Surrogate-model predictions

With surrogate HSE06, we obtain for the B_Hf-Al_Hf complex in baddeleyite-type hafnium dioxide an association energy (energy released on pairing) for (Al_Hf–B_Hf)′′ from Al_Hf′ + B_Hf′ of 0.32 eV.
Calculations on the Feᵢ-v_C complex in 4H-carborundum with ML-estimated HSE06 yield an association energy (energy released on pairing) for (v_C–Feᵢ)••• from v_C•• + Feᵢ• of 0.19 eV.
Calculations on the S_O-As_O complex in periclase (magnesia) with surrogate HSE06 yield an association energy (energy released on pairing) for (As_O–S_O)• from As_O• + S_O× of 0.94 eV.
Calculations on the Sc_Al-Cl_O complex in α-aluminium oxide (space group R-3c) with surrogate HSE06 yield an association energy (energy released on pairing) for Fermi level at the conduction band minimum of 1.24 eV.
With surrogate HSE06, we obtain for the Hᵢ-Zn_La complex in A-lanthanum(III) oxide an association energy (energy released on pairing) for (Zn_La–Hᵢ)′′ from Zn_La′ + Hᵢ′ of 0.31 eV.
With estimated HSE06, we obtain for the Fe_Ga-Cd_Ga complex in zinc blende gallium(III) phosphide (space group F-43m) an association energy (energy released on pairing) for Fermi level in the middle of the gap of -0.17 eV.
Calculations on the Ta_Mo-Be_Mo complex in molybdenite (molybdenum(IV) sulfide) (space group P6₃/mmc) with ML-predicted HSE06 yield an association energy (energy released on pairing) for neutral pair from neutral constituents of 0.46 eV.
Calculations on K on W's site next to interstitial Be in 2H-WS2 (space group P63/mmc) with ML-estimated HSE06 yield an association energy (energy released on pairing) for (K_W–Beᵢ)• from K_W′ + Beᵢ•• of 1.79 eV.
Calculations on the Coᵢ-C_Si complex in zinc blende Si₀.₅Ge₀.₅ (chemically ordered alloy) with ML-predicted HSE06 yield an association energy (energy released on pairing) for Fermi level at the conduction band minimum of 0.27 eV.
Calculations on the Mnᵢ-P_Si complex in c-elemental silicon with estimated HSE06 yield an association energy (energy released on pairing) for (P_Si–Mnᵢ)•• from P_Si• + Mnᵢ• of -0.32 eV.
With surrogate HSE06, we obtain for the Naᵢ-Sn_In complex in bixbyite indium sesquioxide an association energy (energy released on pairing) for Fermi level in the middle of the gap of -0.34 eV.
With surrogate HSE06, we obtain for the Zr_Al-As_N complex in w-aluminium nitride an association energy (energy released on pairing) for Fermi level at the conduction band minimum of 0.69 eV.
With ML-predicted HSE06, we obtain for the Kᵢ-v_Si complex in alpha-quartz silicon dioxide (space group P3₂21) an association energy (energy released on pairing) for neutral pair from neutral constituents of 6.55 eV.
Calculations on I on N's site next to Mg on Si's site in beta-Si3N4 (space group P63/m) with surrogate HSE06 yield an association energy (energy released on pairing) for (I_N–Mg_Si)• from I_N•• + Mg_Si′ of 2.53 eV.
With ML-HSE06, we obtain for Sn on Ga's site next to Zr on Ga's site in wurtzite GaN (space group P63mc) an association energy (energy released on pairing) for (Sn_Ga–Zr_Ga)× from Sn_Ga• + Zr_Ga• + 2 e⁻ of -0.28 eV.
With ML-estimated HSE06, we obtain for the Naᵢ-As_O complex in anatase titania an association energy (energy released on pairing) for (As_O–Naᵢ)•••••••• from As_O••••••• + Naᵢ• of -0.47 eV.
With surrogate HSE06, we obtain for the Niᵢ-Ni_Zn complex in wurtzite zinc(II) oxide an association energy (energy released on pairing) for (Ni_Zn–Niᵢ)•• from Ni_Zn× + Niᵢ•• of 0.2 eV.
Calculations on the v_O-I_O complex in beta-gallia (space group C2/m) with estimated HSE06 yield an association energy (energy released on pairing) for (I_O–v_O)••• from I_O• + v_O•• of 0.08 eV.
With surrogate HSE06, we obtain for the Sn_W-F_Se complex in 2H-tungsten(IV) selenide (space group P6₃/mmc) an association energy (energy released on pairing) for (F_Se–Sn_W)′ from F_Se• + Sn_W′′ of 1.68 eV.
Calculations on the Niᵢ-Y_Zr complex in monoclinic zirconium oxide (space group P2₁/c) with ML-predicted HSE06 yield an association energy (energy released on pairing) for (Y_Zr–Niᵢ)• from Y_Zr′ + Niᵢ•• of 0.6 eV.
Calculations on interstitial F next to interstitial Li in α-quartz GeO2 (space group P3121) with ML-estimated HSE06 yield an association energy (energy released on pairing) for (Fᵢ–Liᵢ)× from Fᵢ′ + Liᵢ• of 1.37 eV.
Calculations on F on O's site next to In on Zr's site in ZrSiO4 (space group I41/amd) with ML-estimated HSE06 yield an association energy (energy released on pairing) for (F_O–In_Zr)• from F_O• + In_Zr× of 0.33 eV.
Calculations on the Niᵢ-Ta_B complex in boron nitride (BN) (space group F-43m) with estimated HSE06 yield an association energy (energy released on pairing) for Fermi level at the conduction band minimum of 2.33 eV.
Calculations on a vacancy of As next to interstitial N in zinc-blende AlAs (space group F-43m) with surrogate HSE06 yield an association energy (energy released on pairing) for Fermi level at the valence band maximum of 1.44 eV.